Surrogate-model predictions

Within ML-estimated HSE06, an Al–vacancy defect pair ($\mathrm{Al_{Hf}}$–$\mathrm{Va_{Hf}}$) in baddeleyite-type hafnia is found to have an E$_{b}$ (($\mathrm{Al_{Hf}}$–$\mathrm{Va_{Hf}}$)′′′′′ formed from $\mathrm{Al_{Hf}}$′ + $\mathrm{Va_{Hf}}$′′′′, > 0 is attractive) of -0.01 eV. Within surrogate HSE06, an O–Cu defect pair ($\mathrm{O_{C}}$–$\mathrm{Cu_{i}}$) in 4H-silicon carbide is found to have an E$_{b}$ (neutral pair from neutral constituents, > 0 is attractive) of 1.71 eV.